Approximate values from a learned model for known or invented materials (not calculations):

formula, method, remark, result
"β-(In0.25Ga0.75)2O3/β-AlIn0.25Ga0.75O3, pseudomorphic on β-Al1.25Ga0.75O3(001)", an ML model of a dielectric-dependent hybrid with spin–orbit coupling, this method failed a lab check, CBO (β-AlIn0.25Ga0.75O3 − β-In0.5Ga1.5O3) 1.0 eV
"LaYO3/Y0.5Bi0.5ScO3, pseudomorphic on BaTiO3(001)", an ML model of a dielectric-dependent hybrid with spin–orbit coupling, this method failed a lab check, CBO (Y0.5Bi0.5ScO3 − LaYO3) -1.8 eV
"SrTiO3/AgNbO3, pseudomorphic on Ba0.5Pb0.5TiO3(001)", an ML model of a dielectric-dependent hybrid with spin–orbit coupling, this method failed a lab check, CBO (AgNbO3 − SrTiO3) -0.6 eV
"β-Al0.5In0.25Ga1.25O3/β-Al0.75In0.25GaO3, pseudomorphic on β-Al1.5Ga0.5O3(001)", an ML model of a dielectric-dependent hybrid with spin–orbit coupling, this method failed a lab check, CBO (β-Al0.75In0.25GaO3 − β-Al0.5In0.25Ga1.25O3) 0.3 eV